Calculated results with some random noise added

Formula	Space group	Case	Functional	Remark	Result
4H-SiC	P63mc	Mg_Si–Mg_Si center	approximate HSE06 hybrid DFT	Mg_Si–Mg_Si can rearrange into a lower defect	(−/2−) charge transition level above the VBM 0.87 eV
wurtzite GaN	P63mc	P hopping between interstitial positions, q=-1	approximate HSE06 hybrid DFT	In r2SCAN a form with the displaced host atom further from the guest, or the host further rearranged, lies up to 0.5 eV below the lowest compact form	migration barrier in the (0 0 1) plane 1.48 eV
zircon-type HfSiO4	-	B_Si–H_i center	approximate HSE06 hybrid DFT	-	binding energy E_b for (B_Si-H_i)• from B_Si× + H_i• (> 0 is attractive) 0.74 eV
polar orthorhombic HfO2	Pca21	Ca hopping between interstitial positions, q=+2	approximate r2SCAN meta-GGA	r2SCAN's barrier changed by +0.47 eV from the smaller supercell to the larger, so it may not be converged in the cell's size	migration energy barrier along the [0 0 1] direction 2.39 eV